Calculated results with some random noise added

aluminum nitride, missing Al atom next to Y substituting for Al (v_Al–Y_Al); approximate hybrid DFT (HSE06) (remark: Y_Al–v_Al can rearrange into a lower defect; v_Al can rearrange into a lower defect); binding energy (positive if they attract) (between neutral defects) 0.13 eV
gallium antimonide, antimony–gallium divacancy (v_Sb–v_Ga); approximate hybrid DFT (HSE06); transition level above valence band (0/-2) -0.17 eV
silicon, S on a lattice site next to Pt on a lattice site (S_Si–Pt_Si); approximate hybrid DFT (HSE06); binding energy (positive if they attract) (Pt_Si(0) + S_Si(+1) → Pt_Si–S_Si(+1)) 1.39 eV
monoclinic HfO2 (P21/c), N on O's site next to a vacancy of O; approximate hybrid DFT (HSE06); binding energy (positive if they attract) (N_O(-1) + v_O(0) → N_O–v_O(-1)) -0.39 eV
alpha-quartz SiO2 (P3221), S on O's site next to interstitial K; approximate hybrid DFT (HSE06) (remark: the host may rearrange around S_O–K_i(0)); binding energy (positive if they attract) (between neutral defects) 0.67 eV
monoclinic zirconia, Ga substituting for Zr next to Ca substituting for Zr (Ga_Zr–Ca_Zr); approximate hybrid DFT (HSE06); binding energy (positive if they attract) (Fermi level at the conduction band's bottom) 0.33 eV
gallium arsenide, interstitial Br diffusion, q = +1; approximate DFT (r2SCAN); migration barrier (in all three dimensions) 1.38 eV
wurtzite GaN (P63mc), P on N's site next to interstitial H; approximate hybrid DFT (HSE06); binding energy (positive if they attract) (P_N(0) + H_i(+1) → P_N–H_i(+1)) 0.06 eV
BN (F-43m), Br migration by the interstitial mechanism, zinc-blende, charge +1; approximate DFT (r2SCAN); migration barrier (in all three dimensions) 5.98 eV
iridium, diffusion of Ir-site Ge via Ir vacancies; approximate DFT (r2SCAN); migration barrier (in all three dimensions) 1.67 eV
monoclinic IGZO (P2/m, No. 10), Li substituting for Zn next to Al substituting for Ga (Li_Zn–Al_Ga), an ordered alloy; approximate hybrid DFT (HSE06); binding energy (positive if they attract) (between neutral defects) -0.43 eV
4H-silicon carbide, interstitial H next to Si on the C site (H_i–Si_C); approximate hybrid DFT (HSE06); transition level above valence band (+1/-1) 2.34 eV
bulk 2H-tungsten diselenide, interstitial La diffusion, q = +3; approximate hybrid DFT (HSE06) (remark: r2SCAN's barrier changed by -0.38 eV from the smaller supercell to the larger, so it may not be converged in the cell's size); migration barrier (within the (0 0 1) plane) 1.76 eV
magnesium oxide, Sc substituting for Mg next to N substituting for O (Sc_Mg–N_O); approximate hybrid DFT (HSE06); binding energy (positive if they attract) (Fermi level at the conduction band's bottom) 1.03 eV
anatase titanium dioxide, interstitial Mg diffusion, q = +2; approximate hybrid DFT (HSE06); migration barrier (in all three dimensions) 0.35 eV
bixbyite yttrium oxide, diffusion of O-site F via O vacancies, q = +1; approximate hybrid DFT (HSE06); migration barrier (in all three dimensions) 1.93 eV
aluminum arsenide, missing As atom next to O substituting for As (v_As–O_As); approximate hybrid DFT (HSE06) (remark: the host may rearrange around O_As–v_As(-1); O_As–v_As can rearrange into a lower defect); binding energy (positive if they attract) (O_As(0) + v_As(-1) → O_As–v_As(-1)) 1.07 eV
beta-gallium oxide (C2/m, No. 12), interstitial H next to N substituting for O (H_i–N_O); approximate hybrid DFT (HSE06); transition level above valence band (+2/0) 0.9 eV
orthorhombic disilicon dinitride oxide (Cmc2_1, No. 36), silicon–oxygen divacancy (v_Si–v_O); approximate hybrid DFT (HSE06) (remark: the host may rearrange around v_Si(-2); v_Si can rearrange into a lower defect); binding energy (positive if they attract) (v_O(0) + v_Si(-2) → v_O–v_Si(-2)) 2.74 eV
sapphire (alumina), Zn substituting for Al next to Zn substituting for Al (Zn_Al–Zn_Al); approximate hybrid DFT (HSE06); binding energy (positive if they attract) (between neutral defects) 0.2 eV
diamond (carbon), P-vacancy complex (v_C–P_C); approximate hybrid DFT (HSE06); binding energy (positive if they attract) (P_C(+1) + v_C(0) → P_C–v_C(+1)) 3.74 eV
tetragonal hafnium silicate (I4_1/amd, No. 141), interstitial H next to Al substituting for Si (H_i–Al_Si); approximate hybrid DFT (HSE06); binding energy (positive if they attract) (Fermi level at the conduction band's bottom) -0.49 eV
zinc oxide, interstitial B diffusion, q = +3; approximate DFT (r2SCAN); migration barrier (within the (0 0 1) plane) 1.17 eV
indium phosphide, C substituting for P next to C substituting for P (C_P–C_P); approximate hybrid DFT (HSE06) (remark: the host may rearrange around C_P–C_P(0)); binding energy (positive if they attract) (between neutral defects) 1.32 eV
beta-Si3N4 (P63/m), Mg on Si's site next to Si on N's site; approximate hybrid DFT (HSE06); transition level above valence band (0/-1) 3.15 eV
monoclinic HZO (Pc, No. 7), W substituting for Hf next to Sr substituting for Hf (W_Hf–Sr_Hf), an ordered alloy; approximate hybrid DFT (HSE06); binding energy (positive if they attract) (between neutral defects) 4.61 eV
wurtzite beryllium oxide (P6_3mc, No. 186), interstitial H next to F substituting for O (H_i–F_O); approximate hybrid DFT (HSE06); binding energy (positive if they attract) (F_O(+1) + H_i(+1) → F_O–H_i(+2)) -0.8 eV
rutile GeO2 (P42/mnm), F on O's site next to N on O's site; approximate hybrid DFT (HSE06); binding energy (positive if they attract) (Fermi level at mid-gap) 0.23 eV
tetragonal tin monoxide, interstitial Zn diffusion, q = +2; approximate hybrid DFT (HSE06); migration barrier (within the (0 0 1) plane) 0.38 eV
hexagonal lanthanum oxide (P-3m1, No. 164), Al substituting for La next to Al substituting for La (Al_La–Al_La); approximate hybrid DFT (HSE06); binding energy (positive if they attract) (Al_La(0) + Al_La(+1) → Al_La–Al_La(+1)) 0.35 eV
ruthenium, interstitial B diffusion; approximate DFT (r2SCAN); migration barrier (along [0 0 1]) 1.58 eV
tetragonal rutile tin dioxide, Ta substituting for Sn next to F substituting for O (Ta_Sn–F_O); approximate hybrid DFT (HSE06); binding energy (positive if they attract) (Fermi level at the conduction band's bottom) -0.61 eV